Properties predicted by machine learning (not simulated directly).

film of LaCuOSe(102) on MgGeP2(001) / ML-r2SCAN+rVV10 (remark: this method failed a lab check) / work of separation 1.1 J/m^2
Fr2Si4O9 (P63/m), (21-30) surface / ML-r2SCAN meta-GGA / ionization potential 5.7 eV
MgRh2Zn8 (C2/m) / ML-r2SCAN meta-GGA / ω_p 5.1 eV
Sc-Pt-V compound ScPtV (P-62m) / ML-r2SCAN meta-GGA / ω_p 1.9 eV
(Hf0.52Ti0.35Si0.13)O2 glass / ML-r2SCAN with HSE06's shift (remark: a learned potential made the glass; this method failed a lab check) / predicted Tauc band gap 4.3 eV
Ta-Ni-Os-Pd compound Ta4Ni3Os12Pd (C2/m), (100) facet / ML-r2SCAN meta-GGA / work function 4.8 eV
Ba2IrPdN (P4/mmm) / ML-r2SCAN+rVV10 / heat of formation -0.6 eV per atom
Mg30NbVO32 (magnesium niobium vanadium oxide) (P4/mmm) / ML-r2SCAN+U / effective mass of holes 26 m_0
Li5Ti4O6F9 (P6_3/mmc) / ML-HSE06 hybrid DFT / predicted band gap 4.3 eV
ordered Ba0.5Sr0.5ZnOS (P3m1) / ML-r2SCAN meta-GGA / effective mass of holes 1.4 m_0
Ca-Ir-Al compound Ca2IrAl10 (Pbam) / ML-r2SCAN meta-GGA / heat of formation -0.4 eV per atom
amorphous Si69Zr20Al11 oxynitride with 67% N / ML-r2SCAN+rVV10 (remark: a learned potential made the glass) / formation energy -1.8 eV per atom